- NiAs2/6H-SiC (0001) contact: ML-r²SCAN interface energy 1.67 J/m²
- a-Si29As29Te42 (at.%): ML-r2SCAN with HSE06's shift (remark: a learned potential made the glass; this method failed a lab check) predicted Tauc gap 1.02 eV